Approximate values: calculated results with some random noise added.

The approximate DFT (r2SCAN) prediction for the migration barrier along [0 0 1] of interstitial Be diffusion in α-quartz GeO₂ (q = +2) is 0.4 eV.
Our approximate DFT (r2SCAN) estimate of the diffusion activation energy for v(Al)-mediated Ag(Al) diffusion in fcc Al is about 1.77 eV.
The approximate r2SCAN with HSE06 band edges number for the p-type barrier height of a ReO₃/AlGaN₂(0001) Schottky junction (remark: this method failed its lab check) is 2.8 eV.
System: v(Si)-P(Si) in β-Si₃N₄ (remark: P_Si–v_Si(-5) may not be converged; P_Si–v_Si can rearrange into a lower defect); functional: approximate hybrid DFT (HSE06); metastable transition level ε(4-/5-) measured from the VBM: about 4.9 eV.
Property: transition level ε(2+/+) measured from the VBM; system: Nb on Zr's site next to interstitial H in monoclinic ZrO2 (P21/c); approximate hybrid DFT (HSE06) value: about 3.2 eV.
According to approximate DFT (r2SCAN), the dopant segregation energy (interface minus Si bulk) for Ga substituting for Ge or Si at the Si₀.₅Ge₀.₅/Si(110) heterointerface (impurity sheet density 1.19×10¹⁴ cm⁻²) (remark: the alloy is an ordered stand-in) equals about -0.3 eV.
Turning to Oᵢ-Cᵢ in 4H-SiC, the approximate hybrid DFT (HSE06) binding energy of the complex for n-type limit, E_F = E_c (positive = bound) amounts to about 0.7 eV.
Density functional theory with approximate HSE06+SOC puts the segregation energy E_seg from the bulk for sample 26 of the contact of amorphous Ti₀.₅₀Si₀.₅₀ on silicon with Si replaced by C at plane 4, site 2 (4 Si neighbours) at about -0.2 eV.
For O(N)-C(N) in β-Si₃N₄ (remark: the host may rearrange around O_N(0)), the binding energy of the complex for neutral pair from neutral constituents (positive = bound) at the approximate hybrid DFT (HSE06) level of theory is about 2.66 eV.
Within the approximate PBE0 approximation, the binding energy of the complex for Ga(Hf)⁻ + Sr(Hf)²⁻ ⇌ (Ga(Hf)-Sr(Hf))³⁻ (positive = bound) for Sr(Hf)-Ga(Hf) in ordered Hf₀.₅Zr₀.₅O₂ (Pc, monoclinic, compositionally ordered alloy) takes the value about -0.3 eV.
With exchange and correlation described by approximate hybrid DFT (HSE06), the transition level ε(0/2-) measured from the VBM for N(B)-B(N) in hexagonal BN is about 2.8 eV.
What does approximate r2SCAN+rVV10 with HSE06 band edges give for the CBO (Cu₂WS₄ − NiSi₃P₄) of tetragonal Cu₂WS₄(001) deposited on tetragonal NiSi₃P₄(100)? about 0.6 eV.
Note on InSe on PtTeS (remark: this method failed a lab check: barrier for holes): VBO (PtTeS − InSe) with approximate r2SCAN+rVV10 with HSE06 band edges is 0.31 eV.
For a Σ5(210) grain boundary in copper with one sulfur atom in interstitial position 1 and another replacing the host atom at the large-volume site, the segregation energy per point defect expected from approximate r2SCAN (Ansatz, on a learned potential's structure, grain ang: 15, mesh ang: 32, relaxed ang: 10) is about -1.0 eV.
For orthorhombic V₂MoO₈(010) deposited on cubic CsPbCl₃(110), the approximate r2SCAN+rVV10 with HSE06 band edges CBO (V₂MoO₈ − CsPbCl₃) is -2.52 eV.
Note that the approximate DFT (r2SCAN) binding energy of the complex for F(O)⁺ + v(Zn)⁻ ⇌ (F(O)-v(Zn))⁰ (positive = bound) for v(Zn)-F(O) in wurtzite ZnO is 1.59 eV.
Note on Ga for Ge in plane 1 (site 1, with 1 Ti and 4 Ge as neighbours) at a contact of amorphous Ti0.50Ge0.50 on Ge, sample 1: segregation energy E_seg from the bulk with approximate HSE06+SOC is -0.49 eV.
